Approximate values from a learned model for known or invented materials:

compound & symmetry & functional & bulk modulus [GPa] \\
\hline
monoclinic CaSiAs$_2$CO$_{10}$ & C2/m, No. 12 & ML-r2SCAN & 109 \\
LaInCl & R-3m & ML-r²SCAN+rVV10 & 40 \\